Estimated by a model fitted to DFT

the PdSb2(110)/cubic ZnS(110) interface was studied in surrogate r²SCAN+rVV10 (remark: this method failed a lab check: work of separation), where its work of separation equals 0.82 J/m^2.
Within surrogate r²SCAN+rVV10, the Pd4S(100)/Ta2B(101) interface is found to have a work of separation of 4.95 J/m^2.
the WS2(0001)/Si3Ge(210) [diamond structure (310)] interface was studied in surrogate r²SCAN+rVV10, where its work of separation equals 0.45 J/m^2.
Within surrogate r²SCAN+rVV10, the VB(010)/PdAs2(100) interface is found to have a work of separation of 3.37 J/m^2.
the Ta(110)/Nb3Ge(100) interface was studied in surrogate r²SCAN+rVV10, where its work of separation equals 4.29 J/m^2.
the HfSi(001)/Pt2Si(101) interface was studied in surrogate r²SCAN+rVV10, where its work of separation equals 3.42 J/m^2.
the MoB(001)/Sr2Nb5O9(001) interface was studied in surrogate r²SCAN+rVV10, where its work of separation equals 1.68 J/m^2.
Within surrogate r²SCAN+rVV10, the Sr2PdO3(001)/CaO(100) interface is found to have a work of separation of 1.1 J/m^2.
the PrN(100)/Ba2ZnBi2(010) interface was studied in surrogate r²SCAN+rVV10, where its work of separation equals 0.65 J/m^2.
the NbC(100)/Re(10-10) interface was studied in surrogate r²SCAN+rVV10, where its work of separation equals 3.68 J/m^2.
Within surrogate r²SCAN+rVV10, Pm-3m RbGeI3(100) on Fd-3m CoCr2O4(100) is found to have a work of separation of 1.02 J/m^2.
Within surrogate r²SCAN+rVV10, Ta(110) on MgWO4(−111) (wolframite structure) (remark: this method failed a lab check: a work of adhesion's change between two substrates) is found to have a work of separation of 2.22 J/m^2.
P63/m Nb3S4(10-10) on Pm-3m Na3OCl(100) was studied in surrogate r²SCAN+rVV10 (remark: this method failed a lab check: work of separation), where its work of separation equals 1.74 J/m^2.
Within surrogate r²SCAN+rVV10, the Co2B(101)/TiO2(101) (I4_1/amd) interface (remark: this method failed a lab check: work of separation) is found to have a work of separation of 1.29 J/m^2.
the Hf(10-11)/RuB2(001) interface was studied in surrogate r²SCAN+rVV10, where its work of separation equals 5.18 J/m^2.
the SrO(100)/BaZrO3(100) interface was studied in surrogate r²SCAN+rVV10, where its work of separation equals 1.3 J/m^2.